amorphous Mo50Ba50 oxynitride with 41% N was studied in ML-r2SCAN with HSE06's shift (remark: a learned potential made the glass; this method failed a lab check), where its estimated Tauc band gap equals 3.50 eV.
Within ML-DFT-r2SCAN, Mn3NbV2S8 in Cmc21 is found to have an estimated band gap of 0.12 eV.
Within ML-HSE06 + SOC, Si0.03125Ge0.96875/Al0.375Ga0.625As on GaAs(001) (remark: this method failed a lab check) is found to have a CBO (Al0.375Ga0.625As relative to Si0.03125Ge0.96875) of 0.25 eV.
Within ML-r2SCAN with HSE06 band edges, Ta5Si3 in contact with AlN (0001) (remark: this method failed a lab check) is found to have a ΦBn of 2.52 eV.
Within ML-r2SCAN+rVV10, BL SrHBr (remark: this method failed a lab check) is found to have a work of adhesion (Wad) of 0.320 J m-2.
Within ML-DFT-r2SCAN, Li2Ni5Si in Pbam is found to have a bare plasma frequency ωpl of 2.95 eV.
Cu3Au (111) on HfSiO4 (100) (zircon type) was studied in ML-r2SCAN+rVV10 with HSE06 band edges, where its ΦBn equals 2.75 eV.
Within ML-DFT-r2SCAN, HfV2O6 in Cm is found to have a low-frequency dielectric constant of 28.8.
the (021) Hf3Mg3Zn2N2 surface in Pmm2 was studied in ML-DFT-r2SCAN, where its work function φ equals 3.67 eV.
the (116) Sr2TiPt6Al3 surface in I4/mmm was studied in ML-DFT-r2SCAN, where its surface energy γ equals 1.20 J m-2.
R-3m CuGaO2(01-12) on I-42d CdSnAs2(100) was studied in ML-r2SCAN+rVV10 with HSE06 band edges, where its VBO (CuGaO2 relative to CdSnAs2) equals -0.98 eV.
Within ML-DFT-r2SCAN, RbCuPtF5 in Imma is found to have an estimated band gap of 0.47 eV.